Rough figures, taken from calculations and perturbed at random

## HfZrO$_4$ in Pc, missing oxygen atom next to substitutional yttrium on the hafnium site, ordered alloy
approximate HSE results
transition level below conduction band (0/-1): 1.11 eV

## sinoite (Si$_2$N$_2$O), hydrogen interstitial next to substitutional aluminum on the silicon site
approximate HSE results
transition level below conduction band (+1/0): 6.37 eV

## baddeleyite-type HfO$_2$, substitutional tantalum on the hafnium site next to substitutional magnesium on the hafnium site
approximate HSE results
transition level below conduction band (-2/-3): 0.62 eV

## corundum (Al$_2$O$_3$), missing aluminum atom next to substitutional germanium on the aluminum site
approximate HSE results
remark: Ge_Al–v_Al(-4) may not be converged; Ge_Al–v_Al can rearrange into a lower defect
transition level below conduction band (-2/-4): 1.49 eV

## hexagonal GaN, substitutional tin on the gallium site next to substitutional lithium on the gallium site
approximate HSE results
transition level below conduction band (0/-1): 2.11 eV

## zincblende SiGe, fluorine interstitial next to substitutional carbon on the silicon site, ordered alloy
approximate HSE results
remark: C_Si–F_i(+1) can rearrange into a lower defect; C_Si–F_i(-1) can rearrange into a lower defect
transition level below conduction band (+1/-1): 0.41 eV

## wurtzite AlN in P6$_3$mc, hydrogen interstitial next to substitutional hafnium on the aluminum site
approximate HSE results
transition level below conduction band (0/-1): 0.37 eV